# ML estimates for known or invented materials

## melt-quenched amorphous germanium magnesium scandium oxynitride (Mg/(Ge+Mg+Sc) = 0.32, Sc/(Ge+Mg+Sc) = 0.13, N/(N+O) = 0.21)
ML-r²SCAN results
remark: a learned potential made the glass
estimated energy gap including band tails: 2.95 eV

## melt-quenched amorphous Si0.19As0.42Se0.39
ML-r2SCAN+D3 results
remark: a learned potential made the glass
estimated bandgap without tail states: 1.81 eV

## melt-quenched amorphous Al0.43Mg0.38Si0.19O1.405
ML-HSE06 results
remark: a learned potential made the glass
estimated energy gap including band tails: 5.07 eV

## melt-quenched amorphous silicon titanium oxynitride (Ti/(Si+Ti) = 0.05, N/(N+O) = 0.23)
ML-HSE06 results
remark: a learned potential made the glass
estimated energy gap including band tails: 3.51 eV

## melt-quenched amorphous Sb0.19Te0.81
ML-r2SCAN+D3 results
remark: a learned potential made the glass
estimated bandgap without tail states: 0.85 eV

## melt-quenched amorphous silicon magnesium oxynitride (Mg/(Si+Mg) = 0.16, N/(N+O) = 0.07)
ML-r²SCAN results
remark: a learned potential made the glass
estimated energy gap including band tails: 4.08 eV

## amorphous Ge12Te88
ML-HSE06 results
remark: a learned potential made the glass
estimated bandgap without tail states: 1.19 eV

## melt-quenched amorphous Ga0.75Ta0.25O1.75
ML-r²SCAN results
remark: a learned potential made the glass
estimated energy gap including band tails: 3.60 eV

## melt-quenched amorphous Si0.24As0.35Te0.41
ML-HSE06 results
remark: a learned potential made the glass
estimated bandgap without tail states: 1.63 eV

## melt-quenched amorphous Si0.88Sr0.12O1.88
ML-HSE06 results
remark: a learned potential made the glass
estimated energy gap including band tails: 5.53 eV

## melt-quenched amorphous Mg0.52Si0.34Al0.08Ti0.06O1.44
ML-HSE06 results
remark: a learned potential made the glass
estimated energy gap including band tails: 4.82 eV

## melt-quenched amorphous Y0.54Si0.38Al0.08O1.69
ML-r²SCAN results
remark: a learned potential made the glass
estimated energy gap including band tails: 4.56 eV

## melt-quenched amorphous As0.37Te0.51Se0.12
ML-HSE06 results
remark: a learned potential made the glass
estimated bandgap without tail states: 1.43 eV

## amorphous As44Ga5Se51
ML-r2SCAN+D3 results
remark: a learned potential made the glass
estimated bandgap without tail states: 1.59 eV

## amorphous Si57La43 oxynitride with 8% N
ML-r²SCAN results
remark: a learned potential made the glass
estimated energy gap including band tails: 3.93 eV

## amorphous S53Al47 oxynitride with 24% N
ML-HSE06 results
remark: a learned potential made the glass
estimated energy gap including band tails: 4.44 eV

## amorphous In44La33As23 oxide
ML-HSE06 results
remark: a learned potential made the glass
estimated energy gap including band tails: 4.20 eV

## melt-quenched amorphous Al0.18As0.39Te0.43
ML-r2SCAN+D3 results
remark: a learned potential made the glass
estimated bandgap without tail states: 1.23 eV

## melt-quenched amorphous Ga0.07Ge0.31Sb0.16S0.46
ML-HSE06 results
remark: a learned potential made the glass
estimated bandgap without tail states: 1.90 eV

## amorphous Ga63Y37 oxide
ML-r²SCAN results
remark: a learned potential made the glass
estimated energy gap including band tails: 3.59 eV

## amorphous As61Ta39 oxide
ML-HSE06 results
remark: a learned potential made the glass
estimated energy gap including band tails: 4.52 eV

## melt-quenched amorphous Sb0.38S0.62
ML-r2SCAN+D3 results
remark: a learned potential made the glass
estimated bandgap without tail states: 1.75 eV

## amorphous Si79Sr15Y6 oxide
ML-HSE06 results
remark: a learned potential made the glass
estimated energy gap including band tails: 5.60 eV

## melt-quenched amorphous Al0.56Si0.38La0.06O1.69
ML-HSE06 results
remark: a learned potential made the glass
estimated energy gap including band tails: 5.55 eV